Surrogate-model predictions

* Cu(100) deposited on Mo2GaC(0001): ML-estimated r²SCAN+rVV10 W_sep 4.43 J m-2